| crystal | symmetry | theory | result |
|---|---|---|---|
| V2Mn2TaP4O18 | C2/m | ML-r2SCAN+U | mh 14.0 m_0 |
| Ga2Si | P-62m | ML-HSE | predicted E_gap 0.00 eV |